Rough figures, taken from calculations and perturbed at random

Migration of the Ta interstitial in θ-Al2O3 (net charge +5) was studied in approximate hybrid DFT (HSE06) (remark: r2SCAN's barrier changed by +0.77 eV from the smaller supercell to the larger, so it may not be converged in the cell's size; In r2SCAN a form with the displaced host atom further from the guest, or the host further rearranged, lies up to 0.3 eV below the lowest compact form; The r2SCAN search in 240 sites also met a path whose top is at only about 2.1 eV), where its migration energy barrier along the [0 1 0] direction equals 2.73 eV.
Within approximate DFT (r2SCAN), migration of the N interstitial in bixbyite In2O3 (triply positive) is found to have a ΔEm for 3D migration of 0.79 eV.
Vacancy-mediated W diffusion on the Co sublattice in fluorite-type CoSi2 was studied in approximate DFT (r2SCAN), where its ΔEm for 3D migration equals 2.19 eV.
Migration of the Br interstitial in zircon-type HfSiO4 (singly positive) was studied in approximate DFT (r2SCAN), where its migration energy barrier along the [0 0 1] direction equals 0.54 eV.
Migration of the Sn interstitial in zinc blende ZnS (net charge 0) was studied in approximate DFT (r2SCAN) (remark: The lowest form's or the saddle's largest moves, in the smaller cell and then in HSE06, add up to over 0.8 Å, so HSE06's value is less sure), where its ΔEm for 3D migration equals 0.58 eV.
Within approximate DFT (r2SCAN), migration of the Pd interstitial in α-quartz SiO2 (singly positive, unpaired electrons: 1) is found to have a migration energy barrier along the [0 0 1] direction of 0.04 eV.
Within approximate DFT (r2SCAN), migration of the W interstitial in bixbyite Y2O3 (net charge +6) (remark: In r2SCAN a form with the displaced host atom further from the guest, or the host further rearranged, lies up to 0.9 eV below the lowest compact form) is found to have a ΔEm for 3D migration of 2.13 eV.
Within approximate hybrid DFT (HSE06), migration of the O interstitial in zinc blende InP (net charge 0) is found to have a ΔEm for 3D migration of 2.21 eV.
Within approximate hybrid DFT (HSE06), migration of the In interstitial in polar orthorhombic HfO2 (triply positive) (remark: r2SCAN's barrier changed by +0.53 eV from the smaller supercell to the larger, so it may not be converged in the cell's size) is found to have a migration energy barrier along the [0 0 1] direction of 2.06 eV.
Migration of the B interstitial in zinc blende ZnTe (singly negative) was studied in approximate DFT (r2SCAN), where its ΔEm for 3D migration equals 1.01 eV.
Within approximate DFT (r2SCAN), migration of the Cu interstitial in rhombohedral LaAlO3 (doubly positive, unpaired electrons: 1) is found to have a ΔEm for 3D migration of 2.18 eV.
Migration of the F interstitial in ordered zinc blende In0.5Ga0.5As (singly negative) was studied in approximate DFT (r2SCAN) (remark: The lowest form's or the saddle's largest moves, in the smaller cell and then in HSE06, add up to over 0.8 Å, so HSE06's value is less sure), where its (0 0 1) in-plane migration barrier equals 0.49 eV.
Migration of the In interstitial in 3C-SiC (triply positive) was studied in approximate DFT (r2SCAN), where its ΔEm for 3D migration equals 3.9 eV.